Compound  Theory  Schottky barrier Φ_n [eV]
Ta(110) bonded to Y2Si2O7(111) (thortveitite type)  ML-r2SCAN+rVV10 with HSE06 band edges  1.94
Au(111) on MgF2(100) (rutile structure)  ML-r2SCAN+rVV10 with HSE06 band edges  3.25
NiAl(110) on TiO2(101) (anatase structure)  ML-r2SCAN+rVV10 with HSE06 band edges  0.10
Pd(111) bonded to SnO(001) (litharge type)  ML-r2SCAN+rVV10 with HSE06 band edges  -0.07
Fe(110) on Zr-ended SrZrO3(101) (orthorhombic perovskite structure)  ML-r2SCAN+rVV10 with HSE06 band edges  1.85
CuPd(110) bonded to Mg2SiO4(100) (olivine type)  ML-r2SCAN+rVV10 with HSE06 band edges  3.84
Pb(001) bonded to GeO2(0001) (quartz structure)  ML-r2SCAN+rVV10 with HSE06 band edges  0.18
Cr(110) bonded to LaOCl(001) (matlockite type)  ML-r2SCAN+rVV10 with HSE06 band edges  1.39